Formula	Functional	Remark	per-atom formation energy [eV atom⁻¹]
a-Zr-Mg-O (cation ratio Zr:Mg = 57:43)	ML-r2SCAN+rVV10	a learned potential made the glass	-3.4
a-Si-La-Al-O (cation ratio Si:La:Al = 36:35:29)	ML-r2SCAN+rVV10	a learned potential made the glass	-3.4
a-Hf$_{24.7}$Si$_{7.5}$B$_{3.6}$O$_{53.3}$N$_{10.9}$	ML-r2SCAN+rVV10	a learned potential made the glass	-3.1
a-Ti$_{37.8}$O$_{35.5}$N$_{26.7}$	ML-r2SCAN+rVV10	a learned potential made the glass	-2.4
amorphous Si38Mo35Al19B8 oxynitride with 42% N	ML-r2SCAN+rVV10	a learned potential made the glass	-2.0
a-Nb-Ge-Si-Sr-O (cation ratio Nb:Ge:Si:Sr = 63:20:11:6)	ML-r2SCAN+rVV10	a learned potential made the glass	-2.7
a-Ge-W-Ga-O (cation ratio Ge:W:Ga = 74:21:5)	ML-r2SCAN+rVV10	a learned potential made the glass	-1.8
amorphous Fe42Co25B33	ML-r2SCAN	a learned potential made the glass	0.0
a-Zn-In-Al-O (cation ratio Zn:In:Al = 69:17:14)	ML-r2SCAN+rVV10	a learned potential made the glass	-1.8
amorphous tungsten-zirconium-nitrogen (79 at.% W, 6 at.% Zr and 15 at.% N)	ML-r2SCAN	a learned potential made the glass	0.2
amorphous C79N21 at 1.679 g/cm³	ML-r2SCAN+rVV10	a learned potential made the glass	0.3
a-(Al$_{0.79}$In$_{0.21}$)$_{2}$O$_{3}$	ML-r2SCAN+rVV10	a learned potential made the glass	-2.9
zirconium-cobalt-nickel-boron metallic glass (32 at.% Zr, 26 at.% Co, 19 at.% Ni and 23 at.% B)	ML-r2SCAN	a learned potential made the glass	-0.3
amorphous Hf91Fe9 oxynitride with 7% N	ML-r2SCAN+rVV10	a learned potential made the glass	-3.5
amorphous germanium-arsenic-tellurium (30 at.% Ge, 17 at.% As and 53 at.% Te)	ML-r2SCAN+rVV10	a learned potential made the glass	0.1
a-Al-P-Si-B-O (cation ratio Al:P:Si:B = 50:32:13:5)	ML-r2SCAN+rVV10	a learned potential made the glass	-2.9
a-Ti-Sc-Hf-Al-O (cation ratio Ti:Sc:Hf:Al = 31:28:21:20)	ML-r2SCAN+rVV10	a learned potential made the glass	-3.5
a-La-Zr-Al-O (cation ratio La:Zr:Al = 47:27:26)	ML-r2SCAN+rVV10	a learned potential made the glass	-3.6
amorphous Ge16Sb20Se33Te31	ML-r2SCAN+rVV10	a learned potential made the glass	-0.1
a-Bi-Ta-La-O (cation ratio Bi:Ta:La = 42:42:16)	ML-r2SCAN+rVV10	a learned potential made the glass	-2.6
a-Sn-In-B-O (cation ratio Sn:In:B = 50:29:21)	ML-r2SCAN+rVV10	a learned potential made the glass	-1.9
a-C:H (35 at.% H, 2.033 g/cc)	ML-r2SCAN+rVV10	a learned potential made the glass	0.2
a-Hf$_{10.3}$Zr$_{9.2}$Y$_{8.2}$Si$_{7.8}$O$_{60}$N$_{4.5}$	ML-r2SCAN+rVV10	a learned potential made the glass	-3.4
amorphous Fe92B5Co3	ML-r2SCAN	a learned potential made the glass	0.1